Surrogate-model predictions for possibly hypothetical materials (not calculations):

Formula  Space group  Method  Remark  Result
SiO2-Na2O-Al2O3-B2O3 glass (molar ratio 75:8.8:8.8:7.5)  -  ML-r2SCAN  a learned potential made the glass  ε_s 4.76
Zr6UGe6W3  Cmmm  ML-r2SCAN  -  predicted VBM–CBM gap 0.00 eV
SrCO3(001)/MgRh2O4(111)  -  ML-r2SCAN+rVV10 with HSE06 band edges  -  valence band discontinuity ΔE_v (positive if higher in SrCO3) -2.17 eV
Zn2Ag(01-12) surface  P-3m1, trigonal  ML-r2SCAN  -  work function φ 4.33 eV
junction between β-Al0.75In0.5Ga0.75O3 and β-Al0.25In1.75O3 on β-Ga2O3(010)  -  an ML model of a dielectric-dependent hybrid+SOC  this method failed a lab check  valence band discontinuity ΔE_v (positive if higher in β-Al0.75In0.5Ga0.75O3) -0.20 eV
Sr6Sc2Al4O15  C2, monoclinic  ML-r2SCAN  -  conduction-band effective mass 0.53 mₑ
amorphous Ge14Se54Te32  -  ML-r2SCAN+rVV10  a learned potential made the glass  Young's modulus E 15.7 GPa
Na2Ca4Fe2SiN6  Pnma, orthorhombic  ML-HSE06  -  predicted VBM–CBM gap 1.86 eV
Pb(001)/MoC(10−10) interface  -  ML-r2SCAN+rVV10  this method failed a lab check  interfacial cleavage energy 1.58 J/m2
Li11Zn3SbC6O23  P21, monoclinic  ML-HSE06  -  electronic contribution to the dielectric constant 2.58
Mg5Si  R-3m, rhombohedral  ML-r2SCAN  -  shear modulus of elasticity 22.9 GPa
Y2SnS4  R-3m, rhombohedral  ML-r2SCAN+rVV10  -  compression modulus 41.7 GPa